A fitted model's guesses for materials that may not exist.

When Be7 Ge1 Mg16 Se16 Te8 (space group Pm, #6) is calculated with ML-HSEsol, the predicted band-gap energy is 2.02 eV. When Eu1 K1 O8 S2 (space group P21/c, #14) is calculated with ML-r2SCAN, the valence-band hole effective mass is 14.7 mₑ. We ran ML-r2SCAN+rVV10 on the (101) surface of CaMnGa (space group Pnma) and found that its E_surf is 1.00 J/m^2. We ran ML-r2SCAN+D3 on melt-quenched amorphous Si–Sb–Se (10 at.% Si, 39 at.% Sb and 51 at.% Se) (remark: a learned potential made the glass) and found that its predicted band gap excluding tail states is 1.45 eV. We ran ML-HSE06 on a learned potential's paths on gold vacancy hopping in Au2 S4 Si1 Zn1 (space group Pmn21, #31) (ion charge: 1, path: the easiest) and found that its migration barrier is 0.60 eV. When KMg4Al3(BO3)6 (space group P2/m) is calculated with ML-r2SCAN, the ε_elec from r2SCAN is 2.69. When the PdCoO2(0001) [R-3m]/AgSbF6(100) [Ia-3] interface is calculated with ML-r2SCAN+rVV10 (remark: this method failed a lab check), the ideal work of separation (W_sep) is 1.79 J/m^2. When Au1 Sn2 Zr1 (space group P4/nmm, #129) is calculated with ML-r2SCAN, the bulk elastic modulus is 102 GPa. When melt-quenched amorphous Al0.7Sr0.27Ta0.03Ox is calculated with ML-r2SCAN (remark: a learned potential made the glass), the ΔEf is -3.18 eV per atom. When O3 Rb2 Ti1 (space group C2/c, #15) is calculated with ML-r2SCAN (remark: without LO-TO splitting), the highest phonon wavenumber at q = 0 (without LO–TO splitting) is 839 cm-1. When La2 Mn1 Po2 Te1(110) surface (space group I4/mmm, #139) is calculated with ML-r2SCAN+rVV10, the E_surf is 0.60 J/m^2. When V on Th's site in RbCuThTe3 (space group Cmcm) (in the growth that favours it most) is calculated with ML-r2SCAN with HSE06 band edges (remark: further charges may be stable), the defect formation energy with EF halfway between the VBM and CBM is 0.70 eV. We ran ML-r2SCAN+rVV10 on a neutral vacancy on the barium sublattice in Ba2 Se4 Zr1 (space group I4/mmm, #139) (Ba-rich) and found that its E_f is 6.26 eV. When Hf3 Mg3 Sb4 (space group C2/m, #12) is calculated with ML-r2SCAN, the formation enthalpy is -0.42 eV per atom. When Mo2 Rh1 Ta3 (space group P4/mmm, #123) is calculated with ML-r2SCAN, the predicted band-gap energy is 0.00 eV. We ran ML-r2SCAN on the (10-10) surface of AlTiO3 (space group P-31m) and found that its hydrogen adsorption energy calculated with the r²SCAN functional is -0.32 eV. We ran ML-r2SCAN on In3B3P2S6 (space group P-1) and found that its valence-band hole effective mass is 1.58 mₑ. We ran ML-r2SCAN+rVV10 on CuAu-type NaBi and found that its predicted band-gap energy is 0.00 eV. We ran ML-r2SCAN on Sn at infinite dilution in W (space group Im-3m, #229) and found that its E_sol relative to the pure solute element is 1.84 eV. We ran ML-r2SCAN+D3 on amorphous Ge6Ga4Se53Te37 (remark: a learned potential made the glass) and found that its predicted band gap excluding tail states is 1.12 eV. We ran ML-r2SCANh on Ca4 Ge1 S5 (space group R-3m, #166) and found that its predicted band-gap energy is 2.79 eV. We ran ML-r2SCAN on Cu2 S1 Y8 (space group C2/m, #12) and found that its predicted band-gap energy is 0.00 eV. When a Pd(100) [Fm-3m] contact to Ca2ZnN2(001) [I4/mmm] is calculated with ML-r2SCAN+rVV10 with HSE06 band edges (remark: this method failed a lab check), the electron Schottky barrier is 1.03 eV. We ran ML-r2SCAN with hybrid band edges on SiGe3 covered by a-Si0.9Lu0.1O1.95 (remark: a learned potential made the glass; this method failed a lab check) and found that its electron injection barrier is 3.73 eV.